Surrogate-model predictions

{"compound": "film of P6222 NbGe2(0001) on I4/mmm SrGa4(103)", "method": "ML-predicted r2SCAN+rVV10", "work of separation [J/m²]": 2}
{"compound": "Fm-3m Au(111) on I4/mcm Cr5B3(112)", "method": "ML-predicted r2SCAN+rVV10", "work of separation [J/m²]": 3.3}
{"compound": "Pm-3m TiRu(111) on P4/nmm CuMnAs(001)", "method": "ML-predicted r2SCAN+rVV10", "work of separation [J/m²]": 3.9}
{"compound": "film of P4/mmm NbRu(111) on Pnma ZrPtGe(001)", "method": "ML-predicted r2SCAN+rVV10", "work of separation [J/m²]": 4.2}
{"compound": "film of Pm-3m HoRh(111) on Pm-3m SrTl(111)", "method": "ML-predicted r2SCAN+rVV10", "work of separation [J/m²]": 2.3}
{"compound": "film of C2/m TaSb2(10-1) on Fm-3m Ag(110)", "method": "ML-predicted r2SCAN+rVV10", "work of separation [J/m²]": 1.3}
{"compound": "film of Fm-3m LaS(100) on Fd-3m Ge(110)", "method": "ML-predicted r2SCAN+rVV10", "remark": "this method failed a lab check: work of separation", "work of separation [J/m²]": 1.8}
{"compound": "I4/m Nb5Te4(110) on R-3m CuFeO2(01-12)", "method": "ML-predicted r2SCAN+rVV10", "remark": "this method failed a lab check: work of separation", "work of separation [J/m²]": 0.8}
{"compound": "I4/mcm Cr5B3(001) on Pm-3m BaSnO3(110)", "method": "ML-predicted r2SCAN+rVV10", "remark": "this method failed a lab check: work of separation", "work of separation [J/m²]": 3.4}
{"compound": "film of I4/mmm NbPd3(001) on Pm-3m LaPb3(100)", "method": "ML-predicted r2SCAN+rVV10", "work of separation [J/m²]": 2.5}
{"compound": "film of Fm-3m VH2(111) on Pm-3m LaAlO3(110)", "method": "ML-predicted r2SCAN+rVV10", "remark": "this method failed a lab check: work of separation", "work of separation [J/m²]": 1.2}
{"compound": "film of P-4m2 InGaP2(112) [zincblende (110)] on I41/amd TiO2(112)", "method": "ML-predicted r2SCAN+rVV10", "work of separation [J/m²]": 0.4}